formula  symmetry  method  result
ScNb5N5  C2/m  ML-DFT-r2SCAN  plasma frequency 3.86 eV
La2Ir4ZnGe3  P-4m2  ML-DFT-r2SCAN  plasma frequency 3.56 eV
Ti12PdPtAu2  Imm2  ML-DFT-r2SCAN  plasma frequency 2.24 eV
La7Gd7Ni3Te8  P4/nmm  ML-DFT-r2SCAN  plasma energy in r2SCAN 2.23 eV
Ca2Ni4Ga3Si  P-4m2, #115  ML-DFT-r2SCAN  plasma frequency 4.50 eV
WReSi2  P-6m2, #187  ML-DFT-r2SCAN  plasma frequency 5.20 eV
La4AlS3  I4/mmm  ML-DFT-r2SCAN  plasma frequency 2.94 eV
PdCu8Tc3  P2/m  ML-DFT-r2SCAN  plasma frequency 4.24 eV
Ti3Ba  Fm-3m, #225  ML-DFT-r2SCAN  plasma frequency 2.81 eV
Sb10Ir3Pt3  P-62m, #189  ML-DFT-r2SCAN  plasma frequency 2.99 eV
Mn4CoNi3As4  R-3m, #166  ML-DFT-r2SCAN  plasma frequency 3.14 eV
Nb3SbS6  P-62m, #189  ML-r2SCAN+rVV10  plasma frequency 2.00 eV